{"formula": "In0.1875Al0.1875Ga0.625P/In0.125Al0.3125Ga0.5625As0.75P0.25 heterostructure grown on GaAs(001)", "xc": "ML-HSE06 with spin–orbit coupling", "remark": "this method failed a lab check", "barrier height for holes going from In0.1875Al0.1875Ga0.625P to In0.125Al0.3125Ga0.5625As0.75P0.25 [eV]": -0.22}
{"formula": "ZrGePo", "sg": "P4/nmm", "case": "(001) surface", "xc": "ML-RPBE", "RPBE adsorption energy of O [eV]": 1.13}
{"formula": "YCo2Au3", "sg": "P6/mmm, #191", "xc": "ML-r2SCAN meta-GGA", "enthalpy of formation [eV per atom]": -0.21}
{"formula": "ScIn2CrS6", "sg": "R3, #146", "case": "temperature: 300", "xc": "ML-r2SCAN meta-GGA", "direction-averaged phonon thermal conductivity of the isotopically pure crystal at 300 K from the Boltzmann transport equation with r2SCAN [W/m-K]": 3.8}